Output of a DFT surrogate for real and hypothetical materials (not calculations).

[ML-r2SCAN meta-GGA] ZrMn4InSb2 (space group P4/mmm): Young's modulus of elasticity = 76 GPa
[ML-HSE06 hybrid DFT] Gd3NaO6 (gadolinium sodium oxide) (space group P-1): predicted electronic band gap Eg with SOC included = 4.88 eV
[ML-r2SCAN+U shifted to the HSE06 gap] Ni37MnO38 (nickel manganese oxide) (space group R-3): n(E ⊥ c) at 589 nm = 2.22
[ML-r2SCAN+rVV10 with HSE06 band edges] film of orthorhombic Cu2GeTe3(010) on orthorhombic Mg2SiO4(100) (remark: this method failed a lab check): p-type Schottky barrier height = 2.73 eV
[ML-r2SCAN meta-GGA] MgB2TiN (space group P4/mmm): interband contribution to ε2 at 1.5 eV = 12.7
[ML-r2SCAN+U] NaSr2PuO6 (sodium strontium plutonium oxide) (space group P21/c): predicted smallest direct band-gap energy Eg,dir = 2.26 eV
[ML-r2SCAN meta-GGA] SrHCl (space group P4/nmm), T/K = 300: median τph (heat carriers) = 5.7 ps
[ML-r2SCAN meta-GGA] RaZn2F6 (radium zinc fluoride) (space group C2/m): minimum lattice contribution to the thermal conductivity = 0.686 W/m·K
[ML-r2SCAN meta-GGA] intermetallic Y6GaZn2 (space group Immm): crystallographic density Dx = 5.05 g/cm³
[ML-r2SCAN meta-GGA] intermetallic Ba2In4Ga3Fe (space group P-4m2): elastic stiffness constant C13 = 35 GPa
[ML-r2SCAN meta-GGA] MgBe3NbFe6B4 (space group P1): interband contribution to ε2 at 1.5 eV = 28.2
[ML-r2SCAN+U] ZnCoAs2O7 (space group P21/c): energy separation to the next valence band of the same spin = 0.001 eV
[ML-r2SCAN+rVV10] Ca3Ta2F (space group Cmcm): spin-orbit-corrected formation energy per atom = -0.81 eV atom⁻¹
[ML-r2SCAN+rVV10] amorphous Si0.69B0.23Al0.08O1.85 (remark: a learned potential made the glass): average cation CN = 3.76
[ML-HSE06 hybrid DFT] Li12TiIrO13 (lithium titanium iridium oxide) (space group C2/m): predicted electronic band gap Eg with SOC included = 1.55 eV
[ML-r2SCAN+rVV10] fcc Th(100)/WC-type MoP(10-11) interface: shortest nearest-neighbor distance across the interface = 2.79 Å
[ML-r2SCAN+rVV10] Zn2Cd6NiTe6S3 (space group Cmcm): specific isochoric heat capacity cv at T = 298 K = 0.250 J/g·K
[ML-r2SCAN meta-GGA] Co2PdSe (space group Cmcm): reflectance at 450 nm = 50.4 %
[ML-r2SCAN+rVV10] Cs2RuBr4Cl2 (space group Pnma): predicted electronic band gap Eg with SOC included = 0.44 eV
[ML-r2SCAN shifted to the HSE06 gap] VAg6AsS6 (space group P21): maximum theoretical PV efficiency for a 0.5-micrometer-thick absorber (direct absorption only) = 22.6 %
[ML-DD-r2SCANH with spin-orbit coupling] TiSi15H64 (space group P1): Eg^dir − Eg (DD-r2SCANH) = 0.021 eV
[ML-r2SCAN+rVV10] Sr3PbSe3S (space group I4/mmm): phonon free energy at 50 K = 20.6 meV atom⁻¹
[ML-r2SCAN+rVV10 shifted to the HSE06 gap] C17H17BrO3 (space group P-1): birefringence (λ = 589 nm) = 0.32
[ML-r2SCAN meta-GGA] RbZn2 (space group Imma) (remark: probably metallic, and in good metals electrons carry most of the heat): minimum lattice contribution to the thermal conductivity = 0.300 W/m·K